Estimated by a model fitted to DFT

At the estimated HSE06 level, Fe on Si's site next to interstitial Li in α-quartz SiO2 (P3221) (remark: shallow levels aren't counted) shows an ε(0/2-) − Ev of 7.36 eV.

According to surrogate HSE06, Cd on Hf's site next to interstitial Be in HfO2 (Pca21) (remark: shallow levels aren't counted) has an ε(0/2-) − Ev of 4.84 eV.